Approximate values: calculated results with some random noise added.

The approximate HSE06 + SOC functional places the conduction band lineup (In₀.₇₅Ga₀.₂₅As₀.₃₁₂₅P₀.₆₈₇₅ measured from AlP₀.₄₃₇₅Sb₀.₅₆₂₅) for AlP0.4375Sb0.5625/In0.75Ga0.25As0.3125P0.6875 on AlP0.4375Sb0.5625(001) at about -0.63 eV.
For a system consisting of AlSb/Al0.125Ga0.875Sb on Al0.125Ga0.875Sb(110), the approximate HSE06 + SOC conduction band lineup (Al₀.₁₂₅Ga₀.₈₇₅Sb measured from AlSb) is about -0.39 eV.
The conduction band lineup (AlAs measured from InP) for InP/AlAs on In0.8125Al0.1875P(001), according to approximate HSE06 + SOC, is 0.33 eV.
[approximate dielectric-dependent hybrid + SOC] The conduction band lineup (PbZrO₃ measured from PbHfO₃) for the junction between PbHfO₃ and PbZrO₃ on PbHfO₃(001) (remark: this method failed a lab check: barrier for electrons) is about 0.1 eV.
The conduction band lineup (In₀.₄₃₇₅Al₀.₅₆₂₅As measured from In₀.₆₈₇₅Ga₀.₃₁₂₅P) for the junction between In₀.₆₈₇₅Ga₀.₃₁₂₅P and In₀.₄₃₇₅Al₀.₅₆₂₅As on InP(001), according to approximate HSE06 + SOC, is about 0.15 eV.
When Si0.875Sn0.125/Si0.875Ge0.125 on Si(001) is treated with approximate HSE06 + SOC, the conduction band lineup (Si₀.₈₇₅Ge₀.₁₂₅ measured from Si₀.₈₇₅Sn₀.₁₂₅) is about -0.2 eV.
At the approximate HSE06 + SOC level, the conduction band lineup (In₀.₇₅Ga₀.₂₅As measured from In₀.₅Al₀.₅As) for the junction between In₀.₅Al₀.₅As and In₀.₇₅Ga₀.₂₅As on InP(001) is -0.61 eV.
Within the approximate HSE06 + SOC approximation, the conduction band lineup (In₀.₆₂₅Al₀.₃₇₅As measured from In₀.₆₂₅Ga₀.₃₇₅As) for the junction between In₀.₆₂₅Ga₀.₃₇₅As and In₀.₆₂₅Al₀.₃₇₅As on InP(001) takes the value 0.23 eV.
Approximate dielectric-dependent hybrid + SOC predicts the conduction band lineup (SrHfO₃ measured from BaSnO₃) for the junction between BaSnO₃ and SrHfO₃ on SrZr₀.₇₅Ge₀.₂₅O₃(001) (remark: this method failed a lab check: barrier for electrons) to be 2.95 eV.
Evaluating the conduction band lineup (BaSnO₃ measured from BaHf₀.₂₅Ti₀.₇₅O₃) for BaHf0.25Ti0.75O3/BaSnO3 on PbZr0.5Hf0.5O3(001) (remark: this method failed a lab check: barrier for electrons) with approximate dielectric-dependent hybrid + SOC gives about -0.8 eV.
This section concerns the junction between Al₀.₅Ga₀.₅Sb and GaSb on InAs(110), whose conduction band lineup (GaSb measured from Al₀.₅Ga₀.₅Sb) in approximate HSE06 + SOC is about -0.18 eV.
For Ge0.90625Sn0.09375/Si0.5Ge0.5 on Ge(001), we find the approximate HSE06 + SOC conduction band lineup (Si₀.₅Ge₀.₅ measured from Ge₀.₉₀₆₂₅Sn₀.₀₉₃₇₅) to be -0.28 eV.
The approximate HSE06 + SOC result for the conduction band lineup (Hg₀.₁₂₅Cd₀.₆₈₇₅Mg₀.₁₈₇₅S measured from Cd₀.₁₂₅Mg₀.₈₇₅S) of the junction between Cd₀.₁₂₅Mg₀.₈₇₅S and Hg₀.₁₂₅Cd₀.₆₈₇₅Mg₀.₁₈₇₅S on InP(001) is about -1.01 eV.
For the junction between In₀.₂₅Al₀.₇₅N and Al₀.₁₈₇₅Ga₀.₈₁₂₅N on GaN(0001), the conduction band lineup (Al₀.₁₈₇₅Ga₀.₈₁₂₅N measured from In₀.₂₅Al₀.₇₅N) at the approximate HSE06 + SOC level of theory is 0.4 eV.
Entry for the junction between Zn₀.₆₂₅Mg₀.₃₇₅S₀.₆₂₅Se₀.₃₇₅ and Hg₀.₅Zn₀.₅S on Zn₀.₅₆₂₅Cd₀.₄₃₇₅S(001): approximate HSE06 + SOC conduction band lineup (Hg₀.₅Zn₀.₅S measured from Zn₀.₆₂₅Mg₀.₃₇₅S₀.₆₂₅Se₀.₃₇₅) = -1.16 eV.
The conduction band lineup (In₀.₀₆₂₅Ga₀.₉₃₇₅As measured from Al₀.₇₅Ga₀.₂₅As) that approximate HSE06 + SOC assigns to the junction between Al₀.₇₅Ga₀.₂₅As and In₀.₀₆₂₅Ga₀.₉₃₇₅As on GaAs(110) is about -0.49 eV.
